Output of a DFT surrogate for materials that may not exist (not calculations).

Compound & Symmetry & Method & Remark & Result \\
\hline
trigonal Sn$_4$Ta$_2$O$_9$ & P-3c1, #165 & ML-HSE & - & predicted band gap 2.6 eV \\
aluminum silicon oxynitride glass (Si/(Al+Si) = 0.44, N/(N+O) = 0.31) & - & ML-r²SCAN with HSE06's shift & a learned potential made the glass; this method failed a lab check & predicted Tauc gap 5.3 eV \\
orthorhombic CsBeAlTe$_2$Se & C222$_1$, #20 & ML-r²SCAN+rVV10 & - & bulk modulus 24 GPa \\
MgNbCo2 & Fm-3m & ML-r²SCAN+rVV10 & - & predicted band gap 0.0 eV \\